Learned estimates of DFT results for known or invented materials (not simulated directly).

an ML model of a learned potential predicts that non-crystalline S0.82Si0.14Ga0.04 has a volumetric mass density of 1.90 g cm⁻³. an ML model of a learned potential predicts that glassy Si0.84Ga0.12La0.04Ox has a volumetric mass density of 2.49 g cm⁻³. an ML model of a learned potential gives non-crystalline Se0.37Ge0.31La0.27Te0.05 a volumetric mass density of 5.38 g cm⁻³. an ML model of a learned potential predicts that non-crystalline Sc0.61La0.15Ta0.12Si0.12O1.68 has a volumetric mass density of 4.81 g cm⁻³.